TiRuS<sub>4</sub>: ML-estimated optical dielectric constant = 20
Dy<sub>4</sub>Zr<sub>4</sub>WO<sub>17</sub>: ML-estimated optical dielectric constant = 4.1
Ga2PdO4: ML-estimated optical dielectric constant = 4.4
MgGeP<sub>2</sub>: ML-estimated optical dielectric constant = 8
BaMnF6: ML-estimated optical dielectric constant = 1.8
Sc(BO<sub>2</sub>)<sub>3</sub> [C2]: ML-estimated optical dielectric constant = 2.9
Pr<sub>2</sub>NiSiO<sub>6</sub>: ML-estimated optical dielectric constant = 3.7